Estimates, from a fitted model

Columns: ML-estimated elastic stiffness c_33 [GPa]; ML-estimated hardness [GPa]; ML-estimated Debye temperature [K]; ML-estimated ΔH_f [eV/atom]
Y0.9Er0.1 = 73 0.51 225 -0.09
Au₂SeF₄ = 45.4 1.34 137 -1.0
Cu₂W = 348 5.5 360 0.15
KNdHf₃ = 56 1.54 169 -0.01
Au₃As = 140 1.75 149 0.07
Ba₃Fe₂F₁₂ (No. 127) = 96 2.35 297 -3.4
La₂Ti₂Se₂O₅ = 130 5.5 342 -3.1
CaYbSn₅ = 84 1.46 203 -0.52